We used a machine-learned model to estimate what the named method would give for every value below; these are not calculations or measurements. Some random noise has been added.

Within estimated r2SCAN, the segregation energy (final minus initial energy as the dopant leaves the semiconductor interior for the best interface site) for the Sb/Ge(001) heterointerface hosting one As atom in place of a host Ge atom (remark: an idealized interface) comes to -1.17 eV.
If you need the relaxed separation energy per unit area for W5Si3-type Mo5Si3(101) covered first with Al at 0.60 monolayer coverage and then with Ag(111) (remark: this method has passed no lab check, and failed one on pairs that react), estimated r2SCAN+rVV10 gives 2.31 J/m².
Question: For Pt(001) on rutile-type IrO2(110) with 1.3e15 B atoms per square centimetre where the two meet (remark: this method has passed no lab check, and failed one on pairs that react), what is the relaxed work of separation (cost per unit area of detaching the film, with the impurity on the more favourable face) in estimated r2SCAN+rVV10? Answer: 3.5 J/m2.
We consider a monovacancy with one Te and two Se substituted in its first shell in Si, for which the estimated HSE06 total complex binding energy (summed formation energies of the neutral constituents minus that of the neutral cluster) is about 8.0 eV.
Density functional theory with estimated r2SCAN+rVV10 puts the relaxed work of adhesion for Sn(100) in contact with W5Si3-type Mo5Si3(101) across an interface containing 6.7 H atoms per square nanometre (remark: this method has passed no lab check, and failed one on pairs that react) at 1.26 J/m2.
With estimated HSE06, the pairwise binding energy for the Sb_O substitutional defect immediately neighbouring one Zn atom in an interstitial position in rutile GeO2 (remark: all defects neutral) is 0.2 eV.
The predicted trap binding energy (last interstitial only, all species neutral, positive if trapped) for Si containing one B atom in an interstitial position attached to a dopant-vacancy complex of composition Be4V, using estimated HSE06, is 3.8 eV.
The estimated HSE06 value of the interstitial trapping energy (energy before capture minus energy after, neutral charge states throughout) for a vacant site bordered by three B in substitutional positions in Si with a single O interstitial attached is 2.0 eV.
The predicted impurity-modified work of separation for Hf(0001) in contact with FeSi-type CoSi(001) across an interface containing Mg at a dose of 9.4e14 cm^-2 (remark: not checked against measurements), using estimated r2SCAN, is about 2.02 J/m².
Property: pair binding energy (energy of the isolated neutral defects minus that of the neutral pair); system: Na on the Si sublattice with B at a site normally held by Si as its nearest neighbour in hafnon, HfSiO4; estimated HSE06 value: 1.0 eV.
Next is the Bi(0001)/Pd2Si(0001) (Fe2P structure) interface with F at an areal density of 5.5 nm^-2 (remark: this method has passed no lab check, and failed one on pairs that react), where estimated r2SCAN+rVV10 puts the work of separation after relaxation at 0.77 J/m².
For the Zn-on-Si substitution at the interface of amorphous Ga0.9Al0.1O1.5 on Si(001) (remark: an idealized interface; a learned potential made the glass), the estimated r2SCAN best-site segregation energy is 0.29 eV.
With exchange and correlation described by estimated r2SCAN+rVV10, the relaxed adhesion energy (work per area to split the interface, minimized over which surface keeps the impurity) for the Tl(0001)/MoSi2(101) (molybdenum disilicide structure) interface after the addition of 8.5e14 H atoms per square centimetre (remark: this method has passed no lab check, and failed one on pairs that react) is 0.97 J/m².
Going by estimated HSE06, the binding energy for WSe2 (P63/mmc) with a vacancy left by a missing Se atom sitting right next to substitutional Si on the Se site (remark: all defects neutral) should be 0.4 eV.
In the estimated HSE06 description of a complex of La at a site normally held by Ge and a single Pd atom replacing Ge at nearest-neighbour separation in germanium, the neutral-pair binding energy (positive when the pair is more stable than its separate neutral parts) is about 1.95 eV.
For the nearest-neighbour configuration of Sc at a site normally held by Si and Mg occupying one Si site in Si, the binding energy (cost of moving the two defects far apart, all species neutral) expected from estimated HSE06 is 2.02 eV.
